Neural-network predictions (not first-principles results):

Hf8Ge7SiO32 [I-4] by ML-hybrid DFT (HSE06) → predicted energy band gap 6.23 eV
AlAsP (25% P)/AlGaAs (12.5% Al) heterojunction, strained to GaP (001) by ML-HSE06 + SOC (remark: this method failed a lab check) → band offset VBM(AlAs0.75P0.25) − VBM(Al0.125Ga0.875As) -0.68 eV
CuNb3O [Cmcm] by ML-DFT (r2SCAN) → resistivity ρ at 300 K 78 uOhm cm
amorphous Pb48Ti36Mo9Ga7 oxide by ML-r²SCAN+rVV10 (remark: a learned potential made the glass) → Young modulus 46.5 GPa
HfCaO3(0 1 2) [P-1] by ML-DFT (r2SCAN) → ionization potential 5.80 eV
FeSn2 [I4/mcm], (112) surface by an ML model of the study of adsorption in HSE06 (starting from r²SCAN's structures) → energy of adsorption of OH from the Heyd–Scuseria–Ernzerhof (HSE06) functional -0.14 eV
SrSnO3/CaSnO3 on PrScO3(001) by an ML model of a dielectric-dependent hybrid + SOC (remark: this method failed a lab check) → band offset VBM(SrSnO3) − VBM(CaSnO3) 0.06 eV
SiCN:H glass (24 at.% Si, 17 at.% C, 11 at.% N and 48 at.% H, density 1.738 g/cm³) by ML-r²SCAN+rVV10 (remark: a learned potential made the glass) → Young modulus 56 GPa
BiCu5K5SO6 [P-1] by ML-r²SCAN+rVV10 → B0 31.0 GPa
Si24Y14.1O47.7N14.2 glass by ML-DFT (r2SCAN) (remark: a learned potential made the glass) → predicted Eg (with band tails) 3.74 eV
Ru2BaSi2 [Fddd] by ML-DFT (r2SCAN) → predicted energy band gap 0.00 eV
ScAsO4·H2O [P-1] by ML-r²SCAN, averaged at 300 K, over all directions → direction-averaged hole mass 6.1 m_e
CrSi on Si(001), with segregated Pd by ML-r²SCAN with HSE06 band edges (remark: this method failed a lab check) → n-type Schottky barrier height 0.66 eV
RuP2 [Cmce] by ML-r²SCAN+rVV10 → predicted energy band gap 0.51 eV
SrBi3 [Pm-3m], (100) surface by ML-DFT (r2SCAN) → vacuum work function 4.16 eV
amorphous SiO2/HfO2 with an oxide layer of 50% Gd and 50% Tm by ML-DFT (r2SCAN) (remark: a learned potential made the glass; this method failed a lab check; the HfO2 is largely crystalline) → change in threshold voltage -0.345 V
ZnCaMgAs2 [P42/nmc] by ML-DFT (r2SCAN) → B0 56 GPa
HgMgLi2 [F-43m] by ML-DFT (r2SCAN) → free-carrier plasma frequency 7.20 eV
Sc5RbSe8 [C2/m], interstitial Se (Se_i) diffusion, path: the easiest by ML-r²SCAN on a learned potential's paths → migration energy 0.49 eV
Sn4RhHg3Na8Se16(0 0 1) [Cm] by ML-DFT (r2SCAN) → E_surf 0.23 J m-2
TaMg2O4 [P3m1], T/K = 300 by ML-DFT (r2SCAN) → phonon thermal conductivity of the isotopically pure crystal 8.0 W/m-K
La18.5Si18.1Hf1.9O49.2N12.3 glass by ML-DFT (r2SCAN) (remark: a learned potential made the glass) → E_form -2.96 eV per atom
K3NbO4 [Pmn21], Cl on O's site by an ML model of the study of a defect (r²SCAN+rVV10, against HSE06's band edges, with one trapped carrier's self-interaction removed) (remark: further charges may be stable) → ΔHf of the defect at EF = E_VBM + Eg/2 in its most favorable growth limit 1.10 eV
ErS/AlGaSb2(001) Schottky junction by ML-DFT (r2SCAN) → interfacial energy γ 0.27 J m-2